Predictions of a model fitted to DFT for materials that may not exist

At the ML-r2SCAN+rVV10 level, amorphous Mg63Y37 oxide (remark: a learned potential made the glass) shows a per-atom formation energy of -3.23 eV atom⁻¹.

At the ML-r2SCAN+rVV10 level, amorphous Hf78Al14Zr8 oxide (remark: a learned potential made the glass) shows a per-atom formation energy of -3.67 eV atom⁻¹.

At the ML-r2SCAN+rVV10 level, amorphous Ge8S77Te15 (remark: a learned potential made the glass) shows a per-atom formation energy of 0.04 eV atom⁻¹.

According to ML-r2SCAN+rVV10, amorphous Sn0.67Hf0.33O2 (remark: a learned potential made the glass) has a per-atom formation energy of -2.37 eV atom⁻¹.

At the ML-r2SCAN+rVV10 level, amorphous TaOxNy (N/(N+O) = 0.18) (remark: a learned potential made the glass) shows a per-atom formation energy of -2.71 eV atom⁻¹.

According to ML-r2SCAN+rVV10, amorphous Si0.46Sr0.33In0.21OxNy (N/(N+O) = 0.42) (remark: a learned potential made the glass) has a per-atom formation energy of -2.08 eV atom⁻¹.

According to ML-r²SCAN, amorphous B17Co66P17 (remark: a learned potential made the glass) has a per-atom formation energy of -0.12 eV atom⁻¹.

According to ML-r2SCAN+rVV10, amorphous Zn82B18 oxide (remark: a learned potential made the glass) has a per-atom formation energy of -1.76 eV atom⁻¹.